Properties predicted by machine learning for known or invented materials:

We ran ML-HSE06 + spin-orbit coupling on Ge/Hg0.4375Zn0.5625S0.875Se0.0625Te0.0625 on Zn0.875Cd0.125Se(001) (remark: this method failed a lab check) and found that its conduction band offset Ec(Hg0.4375Zn0.5625S0.875Se0.0625Te0.0625) − Ec(Ge) is -0.5 eV.
We ran ML-HSE06 + spin-orbit coupling on In0.4375Ga0.5625As/In0.875Al0.125P on InP0.75Sb0.25(001) (remark: this method failed a lab check) and found that its conduction band offset Ec(In0.875Al0.125P) − Ec(In0.4375Ga0.5625As) is 0.5 eV.